# Learned estimates of DFT results

With ML-r2SCAN meta-GGA, we obtain for Co2Ni6Ir [C2/m] a resistivity times mean free path along worst axis of 10.8 ×10⁻¹⁶ Ω m².
With ML-r2SCAN meta-GGA, we obtain for C2Cu5 [C2/m, No. 12] a resistivity times mean free path along worst axis of 25.3 ×10⁻¹⁶ Ω m².
With ML-r2SCAN meta-GGA, we obtain for HoSb [Pbcm, No. 57] a resistivity times mean free path along worst axis of 114 ×10⁻¹⁶ Ω m².
With ML-r2SCAN meta-GGA, we obtain for Ir2Co13TaLi9 [I4/mmm, No. 139] a resistivity times mean free path along worst axis of 47.3 ×10⁻¹⁶ Ω m².